Surrogate-model predictions

According to ML-predicted r²SCAN+rVV10, IrSi(011)/Ti3Al(10-10) has a separation work of 4.1 J m-2.

According to ML-predicted r²SCAN+rVV10, Ru(10-10)/LiPb(11-20) has a separation work of 2.7 J m-2.

At the ML-predicted r²SCAN+rVV10 level, PdHg(101)/SrAl4O7(110) (remark: this method failed a lab check: work of separation) shows a separation work of 0.9 J m-2.

At the ML-predicted r²SCAN+rVV10 level, TaN(10-11) (P-62m)/BaCO3(101) (remark: this method failed a lab check: work of separation) shows a separation work of 1.3 J m-2.